These calculated values have been blurred a little, so none is exact

Within approximate hybrid DFT (HSE06), the (Y_Al–Zr_Al) defect complex in α-Al2O3 (remark: some electrons of Y_Al–Zr_Al(-3) may be the host's own) is found to have an association energy for (Y_Al–Zr_Al)′′′ from Y_Al× + Zr_Al′ + 2 e⁻ (> 0 is attractive) of 1.14 eV.
Within approximate hybrid DFT (HSE06), the (v_Si–H_i) defect complex in low quartz (SiO2) is found to have an association energy for neutral pair from neutral constituents (> 0 is attractive) of 6.05 eV.
Within approximate hybrid DFT (HSE06), the (Al_Ge–O_i) defect complex in Ge-I is found to have an association energy for neutral pair from neutral constituents (> 0 is attractive) of 0.52 eV.
Within approximate hybrid DFT (HSE06), Be on Ga's site next to C on O's site in β-Ga2O3 (C2/m) is found to have an ε(2-/-) − Ev of 4.36 eV.
As on Si's site next to Ti on Si's site in 4H-SiC (P63mc) was studied in approximate hybrid DFT (HSE06), where its association energy for neutral pair from neutral constituents (> 0 is attractive) equals 0.86 eV.
The (Hf_Si–v_N) defect complex in beta-Si3N4 (#176) was studied in approximate hybrid DFT (HSE06), where its association energy for (Hf_Si–v_N)′′ from Hf_Si′ + v_N′ (> 0 is attractive) equals 2.17 eV.
The (Mg_Al–v_Al) defect complex in wurtzite AlN was studied in approximate hybrid DFT (HSE06) (remark: Mg_Al–v_Al(+2) can rearrange into a lower defect; the host may rearrange around Mg_Al–v_Al(+2); Mg_Al–v_Al can rearrange into a lower defect; v_Al can rearrange into a lower defect), where its association energy for (Mg_Al–v_Al)•• from Mg_Al× + v_Al• + h⁺ (> 0 is attractive) equals 0.74 eV.
Within approximate hybrid DFT (HSE06), the (Al_Ga–v_Ga) defect complex in indium gallium zinc oxide (InGaZnO4) (#10) (an ordered alloy) (remark: Al_Ga–v_Ga can rearrange into a lower defect; v_Ga can rearrange into a lower defect) is found to have an association energy for (Al_Ga–v_Ga)′′′ from Al_Ga× + v_Ga′′′ (> 0 is attractive) of 0.16 eV.
The (Al_Hf–F_O) defect complex in ferroelectric orthorhombic HfO2 was studied in approximate hybrid DFT (HSE06), where its association energy for (Al_Hf–F_O)′′ from Al_Hf′ + F_O′ (> 0 is attractive) equals 0.27 eV.
Within approximate hybrid DFT (HSE06), interstitial Sb (Sb_i) diffusion in garnet Y3Al5O12 (#230) (-1 charge state) (remark: In r2SCAN a form with the displaced host atom further from the guest, or the host further rearranged, lies up to 0.4 eV below the lowest compact form; The lowest form's or the saddle's largest moves, in the smaller cell and then in HSE06, add up to over 0.8 Å, so HSE06's value is less sure) is found to have an energy barrier for three-dimensional migration of 0.75 eV.
Within approximate hybrid DFT (HSE06), S on Si's site next to Se on Si's site in diamond cubic Si (Fd-3m) is found to have an association energy for (S_Si–Se_Si)× from S_Si× + Se_Si× (> 0 is attractive) of 1.91 eV.
The (Mg_Ti–N_O) defect complex in anatase TiO2 (#141) was studied in approximate hybrid DFT (HSE06), where its association energy for neutral pair from neutral constituents (> 0 is attractive) equals 2.85 eV.